Estimated by a model fitted to DFT

At the ML-HSE level, the Zn-Sn pair (Zn_{Cu}–Sn_{Cu}) in Cu2O in No. 224 (remark: shallow levels aren't counted) shows a donor ionization energy (1+/0) of 0.77 eV.
According to surrogate r²SCAN, the Sb–vacancy pair moving on the Ge sublattice in diamond-cubic Ge in No. 227 (q=0) has a migration barrier of 0.89 eV.
At the estimated HSE level, the La-Be pair (La_{Zr}–Be_{Zr}) in HfZrO4 in No. 7 (atomically ordered alloy) (remark: shallow levels aren't counted) shows a (1+/0) defect level above the top of the valence band of 0.77 eV.
At the ML-HSE level, the Fe-Se pair (Fe_{i}–Se_{Si}) in diamond cubic Si in No. 227 shows an association energy (Se_{Si}^× + Fe_{i}^× ⇌ (Se_{Si}–Fe_{i})^×, > 0 is attractive) of 0.57 eV.
According to estimated HSE, the Cu-Co pair (Cu_{i}–Co_{i}) in monoclinic HfO2 (remark: shallow levels aren't counted) has a (5+/4+) defect level above the top of the valence band of 0.94 eV.
According to ML-HSE, the Cr-C pair (Cr_{i}–C_{S}) in molybdenite (MoS2) in No. 194 (remark: shallow levels aren't counted) has a (1+/0) defect level above the top of the valence band of 0.42 eV.
At the ML-predicted HSE level, Zn on Si's site next to interstitial N in α-quartz SiO2 in P3221 shows an association energy (E_F = E_v + E_g/2, > 0 is attractive) of 2 eV.
According to surrogate HSE, the Re-Mg pair (Re_{Ga}–Mg_{Ga}) in wurtzite GaN (remark: shallow levels aren't counted) has an acceptor ionization energy (0/1-) of 2.99 eV.
At the surrogate r²SCAN level, interstitial Pd diffusion in bixbyite Y2O3 in No. 206 (q=+4) shows a migration barrier of 1.8 eV.
According to ML-estimated r²SCAN, interstitial W diffusion in zinc-blende GaSb in No. 216 (q=0) has a migration barrier of 1.14 eV.
According to estimated r²SCAN, the C–vacancy pair moving on the Ti sublattice in C54 TiSi2 in No. 70 has a migration barrier of 3.88 eV.
According to ML-HSE, B on Ge's site next to interstitial K in zinc-blende SiGe in F-43m (an ordered alloy) has an association energy (E_F = E_v + E_g/2, > 0 is attractive) of 0.32 eV.
At the ML-predicted HSE level, the vacancy-Ga pair (v_{Ce}–Ga_{Ce}) in cubic CeO2 shows an association energy (Ga_{Ce}′ + v_{Ce}^• ⇌ (Ga_{Ce}–v_{Ce})^×, > 0 is attractive) of 0.87 eV.
According to surrogate HSE, the Co-Al pair (Co_{C}–Al_{C}) in C in No. 227 (remark: shallow levels aren't counted) has an acceptor ionization energy (0/1-) of 3.33 eV.
At the ML-HSE level, the H-Be pair (H_{i}–Be_{i}) in β-Si3N4 shows an association energy (Be_{i}^•• + H_{i}′ ⇌ (Be_{i}–H_{i})^•, > 0 is attractive) of 3.05 eV.
According to surrogate HSE, the La–vacancy pair moving on the C sublattice in 3C-SiC in No. 216 (q=-1) has a migration barrier of 5.67 eV.